amorphous Si51Zr23Ga21Ti5 oxide by ML-r2SCAN+rVV10 (remark: a learned potential made the glass) => formation energy -2.94 eV/atom
K<sub>2</sub>NaTa<sub>3</sub>Zn<sub>3</sub>O<sub>12</sub> in P-1 by ML-r2SCANh => high-frequency dielectric constant ε<sub>∞</sub> 3.33